{"compound": "Ge4As2Te7(0001) (R-3m)/SiGe(110) (F-43m)", "method": "ML-r2SCAN+rVV10", "remark": "this method failed a lab check", "work of separation (WoS) [J/m²]": 0.75}
{"compound": "TaB2(10-12) (P6/mmm)/Ag2BaGeS4(001) (I-42m)", "method": "ML-r2SCAN+rVV10", "remark": "this method failed a lab check", "work of separation (WoS) [J/m²]": 2.08}
{"compound": "HgF2(111) (Fm-3m)/CsCuO(110) (Cmcm)", "method": "ML-r2SCAN+rVV10", "remark": "this method failed a lab check", "work of separation (WoS) [J/m²]": 0.74}
{"compound": "VN(100) (Fm-3m)/Ti2O(01-11) (P-3m1)", "method": "ML-r2SCAN+rVV10", "remark": "this method failed a lab check", "work of separation (WoS) [J/m²]": 3.35}
{"compound": "VH2(111) (Fm-3m)/KBr(100) (Fm-3m)", "method": "ML-r2SCAN+rVV10", "remark": "this method failed a lab check", "work of separation (WoS) [J/m²]": 0.30}
{"compound": "Y2MoO6(100) (C2/c)/ErMg(110) (Pm-3m), coincidence cell 3", "method": "ML-r2SCAN+rVV10", "remark": "this method failed a lab check", "work of separation (WoS) [J/m²]": 2.60}
{"compound": "W(110) (Im-3m)/AgScSe2(10-10) (P-3m1), coincidence cell 3", "method": "ML-r2SCAN+rVV10", "remark": "this method failed a lab check", "work of separation (WoS) [J/m²]": 2.29}
{"compound": "Fm-3m Co2MnSn(100) on P63/mmc Mg(0001), fit 2", "method": "ML-r2SCAN+rVV10", "remark": "this method failed a lab check", "work of separation (WoS) [J/m²]": 3.05}
{"compound": "Sr3BiN(110) (Pm-3m)/AlP(110) (F-43m)", "method": "ML-r2SCAN+rVV10", "remark": "this method failed a lab check", "work of separation (WoS) [J/m²]": 0.66}
{"compound": "ScAl3(111) (Pm-3m)/SrN2O6(111) (Pa-3)", "method": "ML-r2SCAN+rVV10", "remark": "this method failed a lab check", "work of separation (WoS) [J/m²]": 2.70}
{"compound": "MgGeAs2(001) (I-42d)/LaSe(100) (Fm-3m)", "method": "ML-r2SCAN+rVV10", "remark": "this method failed a lab check", "work of separation (WoS) [J/m²]": 1.50}
{"compound": "KAuO2(011) (Pmmm)/InSb(110) (F-43m)", "method": "ML-r2SCAN+rVV10", "remark": "this method failed a lab check", "work of separation (WoS) [J/m²]": 0.57}
{"compound": "Ti5Si3(0001) (P63/mcm)/CaF2(111) (Fm-3m)", "method": "ML-r2SCAN+rVV10", "remark": "this method failed a lab check", "work of separation (WoS) [J/m²]": 0.89}
{"compound": "Ni3S2(21-31) (R32)/MgF2(100) (P42/mnm)", "method": "ML-r2SCAN+rVV10", "remark": "this method failed a lab check", "work of separation (WoS) [J/m²]": 0.33}
{"compound": "Nb(110) (Im-3m)/Au(100) (Fm-3m)", "method": "ML-r2SCAN+rVV10", "remark": "this method failed a lab check", "work of separation (WoS) [J/m²]": 3.91}
{"compound": "Mg2Sn(111) (Fm-3m)/BN(100) (F-43m)", "method": "ML-r2SCAN+rVV10", "remark": "this method failed a lab check", "work of separation (WoS) [J/m²]": 1.61}
{"compound": "Pd(100) (Fm-3m)/InP(100) (F-43m)", "method": "ML-r2SCAN+rVV10", "remark": "this method failed a lab check", "work of separation (WoS) [J/m²]": 3.64}
{"compound": "YCu5(0001) (P6/mmm)/Fe2O3(0001) (R-3c)", "method": "ML-r2SCAN+rVV10", "remark": "this method failed a lab check", "work of separation (WoS) [J/m²]": 2.93}
{"compound": "Al(110) (Fm-3m)/CdO(11-20) (P63mc)", "method": "ML-r2SCAN+rVV10", "remark": "this method failed a lab check", "work of separation (WoS) [J/m²]": 2.19}
{"compound": "P63/mmc BaAgP(0001) on F-43m BAs(110)", "method": "ML-r2SCAN+rVV10", "remark": "this method failed a lab check", "work of separation (WoS) [J/m²]": 0.72}
{"compound": "W2C(010) (Pbcn)/BiFeO3(11-20) (R3c)", "method": "ML-r2SCAN+rVV10", "remark": "this method failed a lab check", "work of separation (WoS) [J/m²]": 3.60}
{"compound": "RuAs2(101) (Pnnm)/HfO2(210) (Pca21)", "method": "ML-r2SCAN+rVV10", "remark": "this method failed a lab check", "work of separation (WoS) [J/m²]": 1.25}
{"compound": "Y3Ge5(011) (Fdd2)/SrZn2P2(0001) (P-3m1), coincidence cell 2", "method": "ML-r2SCAN+rVV10", "remark": "this method failed a lab check", "work of separation (WoS) [J/m²]": 1.05}
{"compound": "Co2FeAl(100) (Fm-3m)/Si3N4(10-10) (P31c)", "method": "ML-r2SCAN+rVV10", "remark": "this method failed a lab check", "work of separation (WoS) [J/m²]": 3.06}
{"compound": "YCuO2(10-10) (P63/mmc)/CdSe(110) (F-43m)", "method": "ML-r2SCAN+rVV10", "remark": "this method failed a lab check", "work of separation (WoS) [J/m²]": 0.56}
{"compound": "Pm-3m KMnF3(100) on Pnma CaZrO3(010)", "method": "ML-r2SCAN+rVV10", "remark": "this method failed a lab check", "work of separation (WoS) [J/m²]": 1.98}
{"compound": "CaO2(001) (I4/mmm)/Cu2ZnSiTe4(001) (I-42m)", "method": "ML-r2SCAN+rVV10", "remark": "this method failed a lab check", "work of separation (WoS) [J/m²]": 0.54}
{"compound": "Ca2Si(011) (Pnma)/CsICl2(11-20) (R-3m)", "method": "ML-r2SCAN+rVV10", "remark": "this method failed a lab check", "work of separation (WoS) [J/m²]": 1.90}
{"compound": "Im-3m Cr(110) on Fm-3m BaO(100), fit 2", "method": "ML-r2SCAN+rVV10", "remark": "this method failed a lab check", "work of separation (WoS) [J/m²]": 0.96}
{"compound": "Zn(0001) (P63/mmc)/Gd2BiO2(101) (I4/mmm), coincidence cell 2", "method": "ML-r2SCAN+rVV10", "remark": "this method failed a lab check", "work of separation (WoS) [J/m²]": 0.94}
{"compound": "LaOS(110) (Cmce)/Hf(0001) (P63/mmc), coincidence cell 2", "method": "ML-r2SCAN+rVV10", "remark": "this method failed a lab check", "work of separation (WoS) [J/m²]": 2.65}
{"compound": "TbMg(111) (Pm-3m)/NdN(100) (Fm-3m)", "method": "ML-r2SCAN+rVV10", "remark": "this method failed a lab check", "work of separation (WoS) [J/m²]": 1.86}